Estimated by a model fitted to DFT

Calculations on molybdenum disilicide (001) [I4/mmm]/zirconium disilicide (010) [Cmcm] with surrogate r2SCAN+rVV10 yield a work of separation of 3.4 J/m². With surrogate r2SCAN+rVV10, we obtain for Ni2In3 (0001) [P-3m1]/ErMg (111) [Pm-3m] a work of separation of 2.8 J/m². Calculations on rhodium (110) [Fm-3m]/strontium hafnate (001) [Pnma] with surrogate r2SCAN+rVV10 (remark: this method failed a lab check: work of separation) yield a work of separation of 1.7 J/m². With surrogate r2SCAN+rVV10, we obtain for Mo3B2 (110) [P4/mbm]/RbTbSe2 (10-14) [R-3m] (remark: this method failed a lab check: work of separation) a work of separation of 1.5 J/m². With surrogate r2SCAN+rVV10, we obtain for palladium (111) [Fm-3m]/yttrium sulfide (10-1) [P21/m] (remark: this method failed a lab check: work of separation) a work of separation of 1.3 J/m². Calculations on dicalcium stannide (100) [Pnma]/KSmS2 (0001) [R-3m] with surrogate r2SCAN+rVV10 yield a work of separation of 0.8 J/m². Calculations on Al3Sc (111) on silica (100) (rutile type) with surrogate r2SCAN+rVV10 (remark: this method failed a lab check: a work of adhesion's change between two substrates) yield a work of separation of 0.4 J/m². With surrogate r2SCAN+rVV10, we obtain for Ca3BN3 (110) [P4/mmm]/thallium fluoride (100) [Pbcm] a work of separation of 0.4 J/m². With surrogate r2SCAN+rVV10, we obtain for yttrium sesquicarbide (110) [I-43d]/zirconium tritelluride (001) [P21/m] a work of separation of 1.8 J/m². With surrogate r2SCAN+rVV10, we obtain for tungsten (110) [Pm-3n]/Co2FeAl (111) [Fm-3m] a work of separation of 5.1 J/m². With surrogate r2SCAN+rVV10, we obtain for vanadium phosphide (10-10) [P63/mmc]/zirconium silicate (110) [I41/amd] (remark: this method failed a lab check: work of separation) a work of separation of 0.4 J/m². With surrogate r2SCAN+rVV10, we obtain for silicon (100) [Fd-3m]/bismuth metasilicate (100) [Cmc21] a work of separation of 3.1 J/m². With surrogate r2SCAN+rVV10, we obtain for Sc(0001) on Ta2B(101) (CuAl2 structure) (remark: this method has passed no lab check, and failed one on pairs that react) a work of separation of 3.9 J/m². Calculations on PdHg (101) [P4/mmm]/Pd4Se (100) [P-421c] with surrogate r2SCAN+rVV10 yield a work of separation of 2.8 J/m². Calculations on lead chlorofluoride (001) [P4/nmm]/indium oxyfluoride (101) [Fddd] with surrogate r2SCAN+rVV10 yield a work of separation of 0.4 J/m². Calculations on PtSn (10-11) [P63/mmc]/bismuth (01-12) [R-3m] with surrogate r2SCAN+rVV10 yield a work of separation of 1.8 J/m². With surrogate r2SCAN+rVV10, we obtain for P4/mmm NbIr(110) on Pmmn RuB2(110) a work of separation of 4.9 J/m². Calculations on beryllium (0001) [P63/mmc]/CsS (010) [Immm] with surrogate r2SCAN+rVV10 (remark: this method failed a lab check: work of separation) yield a work of separation of 0.8 J/m². Calculations on R32 Ni3S2(21-31) on P63/mmc Re(0001) with surrogate r2SCAN+rVV10 yield a work of separation of 2.6 J/m². Calculations on P4/nmm BaHfN2(001) on F-43m CdSe(110) with surrogate r2SCAN+rVV10 yield a work of separation of 0.8 J/m². Calculations on Ta3Al2C (100) [P4132]/thallium hexachloroplatinate (100) [Fm-3m] with surrogate r2SCAN+rVV10 (remark: this method failed a lab check: work of separation) yield a work of separation of 1.1 J/m². With surrogate r2SCAN+rVV10, we obtain for scandium dodecaboride (100) [Fm-3m]/yttrium dodecaboride (100) [Fm-3m] a work of separation of 5.4 J/m². Calculations on palladium (100) [Fm-3m]/beryllium telluride (100) [F-43m] with surrogate r2SCAN+rVV10 (remark: this method failed a lab check: work of separation) yield a work of separation of 2.8 J/m². Calculations on trichromium silicide (110) [Pm-3n]/tin telluride (110) [Fm-3m] with surrogate r2SCAN+rVV10 (remark: this method failed a lab check: work of separation) yield a work of separation of 3.3 J/m².